Surrogate-model predictions

{"formula": "P213 CoSi(110) on Pnma LaYO3(001)", "xc": "surrogate r2SCAN+rVV10", "remark": "this method failed a lab check: work of separation", "work of separation [J/m²]": 1.82}
{"formula": "P4/mbm Mo3B2 (100) covered by Fm-3m Cu (111)", "xc": "surrogate r2SCAN+rVV10", "work of separation [J/m²]": 4.01}
{"formula": "P6_3/mmc Re (0001) covered by P6/mmm YSi2 (11-20)", "xc": "surrogate r2SCAN+rVV10", "work of separation [J/m²]": 3.45}
{"formula": "R-3m LiCoO2 (10-14) covered by I4_1/amd TiO2 (112)", "xc": "surrogate r2SCAN+rVV10", "work of separation [J/m²]": 0.95}
{"formula": "Fd-3m YIr2(110) on F-43m InP(110)", "xc": "surrogate r2SCAN+rVV10", "remark": "this method failed a lab check: work of separation", "work of separation [J/m²]": 2.61}
{"formula": "Al (001) on a rhenium trioxide-type ReO3 (110) substrate", "xc": "surrogate r2SCAN+rVV10", "remark": "this method has passed no lab check, and failed one on pairs that react", "work of separation [J/m²]": 1.59}
{"formula": "Imma Ca3GeO (110) covered by Fm-3m Rh2P (111)", "xc": "surrogate r2SCAN+rVV10", "remark": "this method failed a lab check: work of separation", "work of separation [J/m²]": 2.14}
{"formula": "P2_1/c Ca3WO6 (001) covered by I-4 ZnIn2Se4 (001)", "xc": "surrogate r2SCAN+rVV10", "work of separation [J/m²]": 1.17}
{"formula": "P6_3/mmc Hf (0001) covered by Imm2 Cu2SnTe3 (010)", "xc": "surrogate r2SCAN+rVV10", "work of separation [J/m²]": 2.47}
{"formula": "Fm-3m LaBi (100) covered by Pm-3m HoRh (110)", "xc": "surrogate r2SCAN+rVV10", "work of separation [J/m²]": 1.64}
{"formula": "Fe (110) on a ζ-Fe2N-type V2C (111) substrate", "xc": "surrogate r2SCAN+rVV10", "remark": "this method has passed no lab check, and failed one on pairs that react", "work of separation [J/m²]": 4.27}
{"formula": "Pm-3n V3Si (100) covered by P-6m2 WN (10-10)", "xc": "surrogate r2SCAN+rVV10", "work of separation [J/m²]": 3.46}
{"formula": "Zr (0001) on a FeB-type TiB (210) substrate", "xc": "surrogate r2SCAN+rVV10", "remark": "this method has passed no lab check, and failed one on pairs that react", "work of separation [J/m²]": 3.82}
{"formula": "P6_3/mmc Zr2InN (0001) covered by Fm-3m Ag (100)", "xc": "surrogate r2SCAN+rVV10", "work of separation [J/m²]": 3.16}
{"formula": "Im-3m Ra(110) on P63/mmc Ta4AlC3(0001)", "xc": "surrogate r2SCAN+rVV10", "work of separation [J/m²]": 1.53}
{"formula": "Pm-3m ErMg(100) on R-3c Ti2O3(0001)", "xc": "surrogate r2SCAN+rVV10", "work of separation [J/m²]": 2.81}
{"formula": "C2/c Nb2O5 (001) covered by I4/mcm V5Si3 (101)", "xc": "surrogate r2SCAN+rVV10", "remark": "this method failed a lab check: work of separation", "work of separation [J/m²]": 2.3}
{"formula": "I4/mmm Th2N2Te (103) covered by Fm-3m Cu (110)", "xc": "surrogate r2SCAN+rVV10", "remark": "this method failed a lab check: work of separation", "work of separation [J/m²]": 1.56}
{"formula": "Pm-3m NdB6 (111) covered by P4/mmm BaNb7O9 (001)", "xc": "surrogate r2SCAN+rVV10", "work of separation [J/m²]": 1.06}
{"formula": "R-3m TlBiS2 (0001) covered by F-43m BeTe (111)B", "xc": "surrogate r2SCAN+rVV10", "work of separation [J/m²]": 0.41}
{"formula": "Fm-3m ZrN(100) on Pm-3m SrZrO3(110)", "xc": "surrogate r2SCAN+rVV10", "remark": "this method failed a lab check: work of separation", "work of separation [J/m²]": 1.46}
{"formula": "Fm-3m Ag (111) covered by P6/mmm HfB2 (10-11)", "xc": "surrogate r2SCAN+rVV10", "work of separation [J/m²]": 2.27}
{"formula": "Fm-3m YSb(100) on Im-3m W(110)", "xc": "surrogate r2SCAN+rVV10", "work of separation [J/m²]": 2.48}
{"formula": "Pt (111) on a tugarinovite-type MoO2 (−101) substrate", "xc": "surrogate r2SCAN+rVV10", "remark": "this method has passed no lab check, and failed one on pairs that react", "work of separation [J/m²]": 1.12}
{"formula": "Pm-3m MgPd(111) on P63/m PrBr3(10-10)", "xc": "surrogate r2SCAN+rVV10", "remark": "this method failed a lab check: work of separation", "work of separation [J/m²]": 0.53}
{"formula": "Pnma PtSi (100) covered by P6_3/mmc Mg (10-11)", "xc": "surrogate r2SCAN+rVV10", "work of separation [J/m²]": 2.47}
{"formula": "Cmcm ScGe(001) on P63/mmc ZrNi3(10-11)", "xc": "surrogate r2SCAN+rVV10", "work of separation [J/m²]": 3.57}
{"formula": "Im-3m Li (111) covered by P6_3/mmc Ta4AlC3 (0001)", "xc": "surrogate r2SCAN+rVV10", "work of separation [J/m²]": 2.14}
{"formula": "Pnma SrSnO3 (010) covered by P4/mmm NbRu (110)", "xc": "surrogate r2SCAN+rVV10", "remark": "this method failed a lab check: work of separation", "work of separation [J/m²]": 3.34}
{"formula": "Fm-3m KCl (110) covered by I4/mmm Ca4P2O (001)", "xc": "surrogate r2SCAN+rVV10", "work of separation [J/m²]": 0.47}
{"formula": "Pnma Ir3Si4 (100) covered by Imma BaAg2 (011)", "xc": "surrogate r2SCAN+rVV10", "work of separation [J/m²]": 1.82}
{"formula": "Pm-3m FeCo(110) on Immm Sr2PdO3(001)", "xc": "surrogate r2SCAN+rVV10", "remark": "this method failed a lab check: work of separation", "work of separation [J/m²]": 0.86}